Predictions of a model fitted to DFT for real and hypothetical materials.

Q: What does ML-r²SCAN give for amorphous 63.5TiO₂-32.3SiO₂-4.2La₂O₃ (mol%) (remark: a learned potential made the glass)?
A: The ΔE_f is -3.00 eV/atom.

Q: What does ML-r²SCAN+D3 give for amorphous Ge₂₈Si₅Se₆₇ (remark: a learned potential made the glass)?
A: The ΔE_f is -0.20 eV/atom.

Task: estimate the ML-r²SCAN+D3 result for amorphous Ge₃₈Si₁₇Ga₄Te₄₁ (remark: a learned potential made the glass).
Answer: ΔE_f 0.05 eV/atom

Q: What does ML-r²SCAN give for amorphous Si53Ta47 oxynitride with 39% N (remark: a learned potential made the glass)?
A: The ΔE_f is -2.09 eV/atom.

Q: What does ML-r²SCAN+D3 give for amorphous Sb₉S₈₂Te₉ (remark: a learned potential made the glass)?
A: The ΔE_f is 0.04 eV/atom.

Task: estimate the ML-r²SCAN result for amorphous Ti₀.₅₇Si₀.₄₃O₁.₂₈₆N₀.₄₇₆ (remark: a learned potential made the glass).
Answer: ΔE_f -2.38 eV/atom

Task: estimate the ML-r²SCAN result for amorphous La₀.₄₇Si₀.₃₅Ta₀.₁₈O₁.₃₉₆N₀.₃₀₆ (remark: a learned potential made the glass).
Answer: ΔE_f -2.98 eV/atom

Q: What does ML-r²SCAN+D3 give for amorphous Ge₁₄Si₂₆As₁₅Te₃₈Se₇ (remark: a learned potential made the glass)?
A: The ΔE_f is 0.02 eV/atom.

Task: estimate the ML-r²SCAN result for amorphous 95Ga₂O₃-5Al₂O₃ (mol%) (remark: a learned potential made the glass).
Answer: ΔE_f -2.28 eV/atom

Task: estimate the ML-r²SCAN result for amorphous As71Al15Mg14 oxide (remark: a learned potential made the glass).
Answer: ΔE_f -2.18 eV/atom

Task: estimate the ML-r²SCAN+D3 result for amorphous Sb₂₇Ga₈Te₅S₆₀ (remark: a learned potential made the glass).
Answer: ΔE_f -0.26 eV/atom

Q: What does ML-r²SCAN give for amorphous Si62Al31Y7 oxynitride with 12% N (remark: a learned potential made the glass)?
A: The ΔE_f is -2.77 eV/atom.